ML-r2SCAN+rVV10 predicts that amorphous germanium-silicon-selenium (65 at.% Ge, 17 at.% Si and 18 at.% Se) (remark: a learned potential made the glass) has a mean bond distance of 2.45 Å.
ML-r2SCAN+rVV10 gives ZrH2I3 (space group P6_3/mmc) an ε″ (interband, 2 eV) of 0.43.
ML-HSE06 with spin–orbit coupling predicts that the In0.125Ga0.875P/Al0.6875Ga0.3125P heterojunction, coherently strained to (001)-oriented GaP has a predicted Eg(second layer) of 2.2 eV.
ML-r²SCAN gives Ta2TlSb (space group P4_2/mmc) a reflectivity at the dip wavelength of 47 %.
ML-r2SCAN shifted to the HSE06 gap gives FrCaAlF6 (space group C2/c) an optical birefringence at 589 nm of 0.005.
ML-r2SCAN+rVV10 predicts that KAcO2 (space group R-3m) has a cohesive energy with SOC of 5.4 eV per atom.
ML-r²SCAN predicts that Ni2RhCuGe2 (space group P4mm) has a DOS(EF) (with SOC) of 0.18 per eV per atom.
ML-r2SCAN shifted to the HSE06 gap with spin–orbit coupling gives Lu3Hf2Bi2O11F (space group I4mm) a long-wavelength birefringence of 0.04.
ML-r²SCAN gives Y2NiZnC (space group P4/mmm) a largest principal value of ωp of 4.6 eV.
ML-r²SCAN gives Mg2Pt3SnGe4 (space group P-4m2) a lowest unscreened intraband plasma energy over electric-field directions of 4.0 eV.
ML-r2SCAN+rVV10 predicts that Cs3SnPS7 (space group P-1) (temp. 300 K) has a percentage share of four-phonon interactions in the scattering of heat-conducting phonons of 17.
ML-r²SCAN predicts that Ba3Pd3Al8 (space group Immm) has a minimum unscreened plasma frequency of 2.4 eV.